Approximate values: calculated results with some random noise added.

The table lists the approximate DFT (r2SCAN) activation energy of the diffusion coefficient for diffusion of the In$_\text{Mo}$-Vac$_\text{Mo}$ complex in bcc Mo as about 4.35 eV.
With approximate DFT (r2SCAN), the metastable transition level ε(+1/+2) measured from the VBM for an oxygen–oxygen defect pair (ON–ON) in Si$_{2}$N$_{2}$O (Cmc2$_{1}$) is about 2.33 eV.
Checked the approximate r2SCAN+rVV10 with HSE06 band edges electron barrier height for the MgO (001) (rock salt structure)–Sb (0001) interface and got 4.99 eV.
Checked the approximate DFT (r2SCAN) pair binding energy (positive means attraction) for B$_\text{Ga}^{0}$ + Vac$_\text{Ga}^{-3}$ -> (B$_\text{Ga}$-Vac$_\text{Ga}$)$^{-3}$ for a vacancy–boron defect pair (VGa–BGa) in zinc-blende GaAs (F-43m) (remark: B_Ga–v_Ga can rearrange into a lower defect; v_Ga can rearrange into a lower defect) and got about -0.3 eV.
The short answer is that the approximate DFT (r2SCAN) grain boundary segregation energy for the lowest-energy site for Ga dissolved in Co (hcp) at 750 K is -0.08 eV.
